According to ML-r2SCAN meta-GGA, CaAgCu2Ga4 in R-3m has a reflectance at a wavelength of 633 nm of 64.4 %.